Approximate values from a learned model for possibly hypothetical materials (not calculations)

Q: What does ML-r2SCAN with HSE06 band edges give for the v_In defect in GaIn₂Cu₃Se₆ (space group #5) (at the defect's most favorable μ limit) (remark: further charges may be stable)?
A: The formation energy with Fermi level in mid gap is 1.83 eV.

Task: estimate the ML-r²SCAN result for CrVAl₄Ta₁₈ (space group #65).
Answer: plasma frequency 2.89 eV

Task: estimate the ML-r²SCAN result for WGeAs glass (atomic ratio W:Ge:As = 47:48:5) (remark: a learned potential made the glass).
Answer: static dielectric constant 19.3

Task: estimate the ML-r²SCAN result for Ho₂N₃ (space group #220).
Answer: bulk modulus 145 GPa

Q: What does ML-r²SCAN give for the (023) surface of Sc3ZnGa2 (space group Cmcm)?
A: The surface energy is 1.35 J/m².

Q: What does ML-r2SCAN+rVV10 give for tetragonal InGaAs₂(100) [zincblende (110)] with a MgCu2-type ZrW₂(110) overlayer (remark: this method failed a lab check)?
A: The work of separation is 3.25 J/m².

Task: estimate the ML-r2SCAN+rVV10 result for Al–Hf–Y–Ta–O glass (15.6 at.% Al, 11.3 at.% Hf, 5.8 at.% Y, 3.6 at.% Ta and 63.7 at.% O) (remark: a learned potential made the glass).
Answer: formation energy -3.48 eV/atom

Q: What does ML-r²SCAN give for MgCo2Be8Si (space group Pmn21)?
A: The shear modulus is 138 GPa.